Surrogate-model predictions

According to ML-predicted HSE06, the H_i defect in the first coordination shell of the Sc_C substitutional defect in 4H-SiC (P63mc) has a E_B (neutral) of 2.71 eV.
At the estimated HSE06 level, a complex of Lu on the Cu site and an O vacancy in cuprite Cu2O shows a stabilization energy of the pair in Lu_Cu(+2) + v_O(0) → Lu_Cu–v_O(+2) of 0.19 eV.
At the estimated HSE06 level, Hf at an In site beside Al at an In site in zinc-blende InP shows a pair binding energy (Al_In(0) + Hf_In(+1) → Al_In–Hf_In(+1)) of -0.03 eV.
According to ML-estimated HSE06, a nearest-neighbor pair of an extra, interstitial Ni atom and an Al atom occupying a Ga site in In0.5Ga0.5As, with In and Ga in alternate (001) planes (the real alloy is mostly random) has an energy gain upon Al_Ga(0) + Ni_i(0) → Al_Ga–Ni_i(0) of 0.11 eV.
According to surrogate HSE06, substitutional Se on the W site as a nearest neighbour of Mg occupying one W site in 2H-WSe2 (P63/mmc) has an energy gain upon Mg_W(-2) + Se_W(0) → Mg_W–Se_W(-2) of 0.39 eV.
At the surrogate HSE06 level, an I_O substitution next to Zr replacing an Al atom in alpha-Al2O3 shows a binding energy for I_O(+2) + Zr_Al(+1) → I_O–Zr_Al(+3) of -0.38 eV.
At the ML-predicted HSE06 level, an extra, interstitial Fe atom beside a Fe_Hf substitution in monoclinic HfO2 shows a binding energy for Fe_Hf(-2) + Fe_i(+1) → Fe_Hf–Fe_i(-1) of 1.33 eV.
According to surrogate HSE06, Mo on B's site next to Sn on B's site in zinc-blende BAs has a binding energy at E_F = the conduction band's bottom of 0.14 eV.
According to surrogate HSE06, Ta occupying one Ge site next to the Si-on-O substitution in rutile GeO2 (P42/mnm) has a binding energy for Si_O(-1) + Ta_Ge(+1) + e⁻ → Si_O–Ta_Ge(-1) of 0.45 eV.
At the ML-estimated HSE06 level, one Ca atom in place of a host Zr atom directly beside the Ba-on-Zr substitution in monoclinic ZrO2 (P21/c) shows a binding energy (positive if they attract) (Ba_Zr(-2) + Ca_Zr(-2) → Ba_Zr–Ca_Zr(-4)) of -0.45 eV.
At the surrogate HSE06 level, Se on the O site beside substitutional C on the La sublattice in hexagonal La2O3 (P-3m1) shows a binding energy (positive if they attract) (C_La(-1) + Se_O(0) → C_La–Se_O(-1)) of 1.88 eV.
At the ML-HSE06 level, one C atom in place of a host O atom and Be substituting for Hf on neighbouring sites in Hf0.5Zr0.5O2 in hafnia's polar orthorhombic form, with Hf and Zr in alternate (001) planes shows a binding energy for Be_Hf(-2) + C_O(+2) → Be_Hf–C_O(0) of 2.63 eV.
At the ML-estimated HSE06 level, La substituting for Ga next to a Re atom occupying a Ga site in wurtzite GaN (P63mc) shows a complex binding energy with E_F at mid-gap of 0.3 eV.
At the ML-predicted HSE06 level, a complex of an As_N substitution and an Y_Si substitution in β-Si3N4 shows a binding energy associated with As_N(0) + Y_Si(-1) → As_N–Y_Si(-1) of -0.16 eV.
At the ML-HSE06 level, a nearest-neighbor pair of a Cu interstitial and substitutional Ag on the Ga sublattice in β-Ga2O3 shows a binding energy with the Fermi level at mid-gap of 2.07 eV.
According to ML-HSE06, the Be_i-Si_i pair in α-quartz SiO2 has a pair binding energy (Be_i(+2) + Si_i(0) → Be_i–Si_i(+2)) of 1.22 eV.
At the ML-estimated HSE06 level, Mo on Si's site next to Y on Hf's site in zircon-type HfSiO4 shows a binding energy (positive if they attract) (Mo_Si(0) + Y_Hf(-1) → Mo_Si–Y_Hf(-1)) of 0.14 eV.
At the estimated HSE06 level, a nearest-neighbor pair of a Li interstitial and a Ca_Ti substitution in anatase TiO2 shows a binding energy with the Fermi level at mid-gap of 0.24 eV.
At the ML-predicted HSE06 level, Si on Ga's site next to a vacancy of In in InGaZnO4 (P2/m) (an ordered alloy) shows a binding energy (positive if they attract) (Fermi level at the valence band's top) of 0.29 eV.
At the surrogate HSE06 level, a complex of one H atom in an interstitial position and substitutional P on the C site at nearest-neighbour separation in C (Fd-3m) shows a stabilization energy of the pair in P_C(+1) + H_i(+1) → P_C–H_i(+2) of -1.22 eV.
At the surrogate HSE06 level, a nearest-neighbor pair of a Cu atom at an interstitial site and interstitial Co in diamond cubic Si shows a fixed-charge binding energy for Co_i(0) + Cu_i(0) → Co_i–Cu_i(0) of 0.64 eV.
According to ML-estimated HSE06, a complex of interstitial hydrogen and a nitrogen interstitial in wurtzite AlN has an association energy for H_i(-1) + N_i(-1) → H_i–N_i(-2) of 0.43 eV.
According to ML-predicted HSE06, the 1NN complex of an extra Na atom between lattice sites with Si substituting for W in 2H-WS2 (P63/mmc) has a binding energy (positive if they attract) (Si_W(-2) + Na_i(+1) → Si_W–Na_i(-1)) of 1.23 eV.
According to estimated HSE06, iron at a germanium site next to gallium on the silicon site in zinc-blende SiGe (an ordered alloy) has a binding energy (positive if they attract) (Fermi level at the conduction band's bottom) of 0.15 eV.
At the surrogate HSE06 level, a single K interstitial with one Zr atom in place of a host Y atom as its nearest neighbour in bixbyite Y2O3 shows a binding energy (positive if they attract) (Zr_Y(+1) + K_i(+1) → Zr_Y–K_i(+2)) of -0.07 eV.
According to ML-HSE06, a Cu_i interstitial paired with a Sn atom at an interstitial site in rutile SnO2 has a binding energy (positive if they attract) (Fermi level at mid-gap) of -1.28 eV.
According to ML-estimated HSE06, the As_N-Ti_B pair in cubic BN has a complex binding energy with E_F at the valence band's top of -0.55 eV.
At the surrogate HSE06 level, oxygen substituting for arsenic next to oxygen in place of one arsenic atom in zinc-blende GaAs shows a complex binding energy, O_As(+1) + O_As(+1) → O_As–O_As(+2) of 0.16 eV.
According to ML-predicted HSE06, a vacancy left by a missing O atom as a nearest neighbour of the Be_Zn substitutional defect in wurtzite ZnO has an energy gain upon Be_Zn(0) + v_O(+2) → Be_Zn–v_O(+2) of 0.64 eV.
At the ML-predicted HSE06 level, Sc at a site normally held by In next to the H interstitial in bixbyite In2O3 shows a neutral-state association energy of 0.17 eV.
According to ML-HSE06, a missing gallium atom beside selenium in place of one phosphorus atom in zinc-blende GaP has a charge-conserving binding energy for Se_P(+1) + v_Ga(0) → Se_P–v_Ga(+1) of 0.58 eV.
At the estimated HSE06 level, Zn on Mg's site next to interstitial Fe in rock-salt MgO shows a binding energy (positive if they attract) (Zn_Mg(0) + Fe_i(+1) → Zn_Mg–Fe_i(+1)) of 0.35 eV.